Estimates from a network trained on simulations:

ML-r²SCAN gives trigonal TlRaIO6 (space group P312, trigonal) an electron effective mass of 0.47 m_e.